Learned estimates of DFT results for possibly hypothetical materials

crystal  symmetry  case  functional  remark  result
CaPd$_{4}$In$_{2}$Ge$_{4}$  I$\bar{4}$2m  -  ML-r2SCAN meta-GGA  -  bulk modulus B 99 GPa
KTlInAlTe$_{4}$  P4mm  -  ML-r2SCAN+rVV10  -  hole effective mass 0.64 m_0
(11$\bar{2}$8)-oriented Ac$_{2}$TeSe surface  P6$_{3}$/mmc  -  ML-r2SCAN+rVV10  -  surface energy per unit area 0.83 J/m²
CaZn$_{3}$S$_{4}$  P$\bar{1}$  -  ML-HSE06 hybrid DFT  -  static relative permittivity 10.4
corundum-structured Ga$_{2}$O$_{3}$(0001) with a Sr(001) overlayer  -  -  ML-r2SCAN+rVV10 with HSE06 band edges  -  Schottky barrier Φ$_{n}$ 0.08 eV
orthorhombic Ca$_{3}$SiO(100) on top of tetragonal Si$_{3}$Ge(112) [diamond structure (110)]  -  -  ML-r2SCAN+rVV10  this method failed a lab check  separation work 1.79 J/m²
La$_{12}$GaCu$_{2}$Au  C2/m  -  ML-r2SCAN meta-GGA  -  plasma frequency ω$_{p}$ 2.21 eV
Ir(001) on TaC(001) (rock salt structure)  -  -  ML-r2SCAN+rVV10  this method failed a lab check  ideal work of separation (W$_{sep}$) 4.20 J/m²
La$_{6}$MnSn$_{2}$S$_{14}$  P3  -  ML-r2SCAN meta-GGA  -  ε$_{elec}$ from r2SCAN 6.61
NaBiTe$_{2}$  Fd$\bar{3}$m  -  ML-r2SCAN meta-GGA  -  electron band mass 0.234 m_0
cubic CsBr(110) on top of rhombohedral YOF(0001)  -  -  ML-r2SCAN+rVV10  this method failed a lab check  separation work 0.27 J/m²
bilayer AuAgCl$_{4}$  -  -  ML-r2SCAN+rVV10  this method failed a lab check  interfacial work of separation 0.233 J/m²
HoLu$_{7}$Ta$_{8}$O$_{32}$  C2  -  ML-r2SCAN meta-GGA  -  electron band mass 4.2 m_0
Y$_{3}$PdSn$_{2}$  P4/mmm  -  ML-r2SCAN meta-GGA  -  shear modulus G 25.5 GPa
(11$\bar{2}$)-oriented lorándite TlAsS$_{2}$ surface  -  -  ML-r2SCAN+U  -  surface energy per unit area 0.20 J/m²
Cs4Ba3Bi(SiO3)4SeF3  Pm  (013) surface  ML-r2SCAN+rVV10  -  surface energy per unit area 0.55 J/m²
Cu$_{3}$Ni$_{7}$Pd$_{10}$Pt$_{6}$  C2/m  -  ML-r2SCAN meta-GGA  -  plasma frequency ω$_{p}$ 4.42 eV
AlSb(110) covered by TiPt$_{3}$  -  -  ML-r2SCAN with HSE06 band edges  this method failed a lab check  Schottky barrier Φ$_{n}$ 1.01 eV
Rb$_{2}$ZnO$_{3}$  R3  -  ML-r2SCAN+U and HSE06  -  ion-clamped dielectric constant 2.70
KRhGeSeS3  R-3  (0001) surface, from the bulk band edges  ML-r2SCAN meta-GGA  -  ionization energy 4.30 eV
1L-WSe$_{2}$/amorphous Sc$_{0.8}$Zr$_{0.2}$O$_{1.6}$ interface  -  -  ML-r2SCAN with hybrid band edges  a learned potential made the glass; this method failed a lab check  electron barrier height 1.85 eV
La$_{5}$Ge$_{2}$Te$_{2}$  Cmce  -  ML-r2SCAN+rVV10  -  formation energy from the elements -1.30 eV per atom
YCu(SO4)2  P-3m1  -  ML-r2SCAN meta-GGA  -  estimated band gap 2.15 eV
amorphous Si83Co17 oxide  -  -  ML-r2SCAN meta-GGA  a learned potential made the glass  estimated E$_{gap}$ (incl. tail states) 3.84 eV